formula & functional & remark & work of separation [J m-2] \\
\hline
2L-CuTeI & ML-r2SCAN+rVV10 & this method failed a lab check & 0.297 \\
bilayer Nb2PdS6 & ML-r2SCAN+rVV10 & this method failed a lab check & 0.350 \\
2L-YBr3 & ML-r2SCAN+rVV10 & this method failed a lab check & 0.160 \\
2L-GeTe2 & ML-r2SCAN+rVV10 & this method failed a lab check & 0.334 \\
2L-AuI & ML-r2SCAN+rVV10 & this method failed a lab check & 0.262 \\
bilayer LuPS4 & ML-r2SCAN+rVV10 & this method failed a lab check & 0.228 \\
2L-GeP2S6 & ML-r2SCAN+rVV10 & this method failed a lab check & 0.259 \\
2L-PbBi2Se4 & ML-r2SCAN+rVV10 & this method failed a lab check & 0.294 \\
2L-VCuP2Se6 & ML-r2SCAN+rVV10 & this method failed a lab check & 0.272 \\
bilayer Na2Zr(OH)6 & ML-r2SCAN+rVV10 & this method failed a lab check & 0.453 \\
bilayer YTe3 & ML-r2SCAN+rVV10 & this method failed a lab check & 0.380 \\
bilayer ScCCl & ML-r2SCAN+rVV10 & this method failed a lab check & 0.235 \\
2L-PSnTe & ML-r2SCAN+rVV10 & this method failed a lab check & 0.334 \\
2L-GaNH3F3 & ML-r2SCAN+rVV10 & this method failed a lab check & 0.538 \\
2L-Ta3GeSe6 & ML-r2SCAN+rVV10 & this method failed a lab check & 0.367 \\
2L-RhPSe3 & ML-r2SCAN+rVV10 & this method failed a lab check & 0.311 \\